Surrogate-model predictions

Within ML-estimated HSE06, a Cu atom at an interstitial site beside Nb in place of one Hf atom in monoclinic HfO2 is found to have a charge-conserving binding energy for Nb_Hf(+1) + Cu_i(+1) → Nb_Hf–Cu_i(+2) of 0 eV.